{"formula": "TiN(001)/Nb₂O₅(110) interface", "xc": "ML-r2SCAN+rVV10", "remark": "this method failed a lab check", "interfacial work of separation [J/m^2]": 1.36}
{"formula": "V(110) on ZrC(110) (rock salt structure)", "xc": "ML-r2SCAN+rVV10", "remark": "this method failed a lab check", "interfacial work of separation [J/m^2]": 5.18}
{"formula": "Ir(111)/YSi(010) interface", "xc": "ML-r2SCAN+rVV10", "remark": "this method failed a lab check", "interfacial work of separation [J/m^2]": 3.58}
{"formula": "Ir(111) on SiC(110) (zinc blende structure)", "xc": "ML-r2SCAN+rVV10", "remark": "this method failed a lab check", "interfacial work of separation [J/m^2]": 4.02}
{"formula": "K(110)/SnO2-terminated BaSnO₃(001) interface", "xc": "ML-r2SCAN+rVV10", "remark": "this method failed a lab check", "interfacial work of separation [J/m^2]": 1.39}
{"formula": "Ni(001) on LaInO3(001) (orthorhombic perovskite structure)", "xc": "ML-r2SCAN+rVV10", "remark": "this method failed a lab check", "interfacial work of separation [J/m^2]": 2.14}
{"formula": "Nb(110)/MoO₂(100) interface", "xc": "ML-r2SCAN+rVV10", "remark": "this method failed a lab check", "interfacial work of separation [J/m^2]": 3.04}
{"formula": "Bi(0001)/LaAlO₃(10−10) interface", "xc": "ML-r2SCAN+rVV10", "remark": "this method failed a lab check", "interfacial work of separation [J/m^2]": 0.35}
{"formula": "Cd(0001) on TaC(110) (rock salt structure)", "xc": "ML-r2SCAN+rVV10", "remark": "this method failed a lab check", "interfacial work of separation [J/m^2]": 2.26}
{"formula": "Pt(111)/anatase-structured TiO₂(001) interface", "xc": "ML-r2SCAN+rVV10", "remark": "this method failed a lab check", "interfacial work of separation [J/m^2]": 1.19}
{"formula": "Fe(110)/LaScO₃(010) interface", "xc": "ML-r2SCAN+rVV10", "remark": "this method failed a lab check", "interfacial work of separation [J/m^2]": 1.77}
{"formula": "Pb(001) on MoSi2(001) (molybdenum disilicide structure)", "xc": "ML-r2SCAN+rVV10", "remark": "this method failed a lab check", "interfacial work of separation [J/m^2]": 1.35}
{"formula": "CuZn(110)/MoN-terminated MoN(11−20) interface", "xc": "ML-r2SCAN+rVV10", "remark": "this method failed a lab check", "interfacial work of separation [J/m^2]": 2.68}
{"formula": "Ir(001)/YSi(111) interface", "xc": "ML-r2SCAN+rVV10", "remark": "this method failed a lab check", "interfacial work of separation [J/m^2]": 4.53}
{"formula": "Pd(001) on TaN(001) (rock salt structure)", "xc": "ML-r2SCAN+rVV10", "remark": "this method failed a lab check", "interfacial work of separation [J/m^2]": 3.72}
{"formula": "Ir(001) on Ti2N(101) (anti-rutile structure)", "xc": "ML-r2SCAN+rVV10", "remark": "this method failed a lab check", "interfacial work of separation [J/m^2]": 4.89}
{"formula": "CuZn(110)/Ti-terminated Ti₂AlN(0001) interface", "xc": "ML-r2SCAN+rVV10", "remark": "this method failed a lab check", "interfacial work of separation [J/m^2]": 4.19}
{"formula": "Pd(111)/TaC(001) interface", "xc": "ML-r2SCAN+rVV10", "remark": "this method failed a lab check", "interfacial work of separation [J/m^2]": 3.34}
{"formula": "Pd(111)/Ta-terminated TaB₂(0001) interface", "xc": "ML-r2SCAN+rVV10", "remark": "this method failed a lab check", "interfacial work of separation [J/m^2]": 5.62}
{"formula": "Pb(111)/Mo-terminated SrMoO₃(001) interface", "xc": "ML-r2SCAN+rVV10", "remark": "this method failed a lab check", "interfacial work of separation [J/m^2]": 0.96}
{"formula": "Au(001)/TiC(110) interface", "xc": "ML-r2SCAN+rVV10", "remark": "this method failed a lab check", "interfacial work of separation [J/m^2]": 2.89}
{"formula": "Cd(0001)/ReO₃(110) interface", "xc": "ML-r2SCAN+rVV10", "remark": "this method failed a lab check", "interfacial work of separation [J/m^2]": 0.65}
{"formula": "NiAl(110) on TiO2-ended SrTiO3(001) (cubic perovskite structure)", "xc": "ML-r2SCAN+rVV10", "remark": "this method failed a lab check", "interfacial work of separation [J/m^2]": 1.30}
{"formula": "Al₃Sc(111)/LaInO₃(100) interface", "xc": "ML-r2SCAN+rVV10", "remark": "this method failed a lab check", "interfacial work of separation [J/m^2]": 2.01}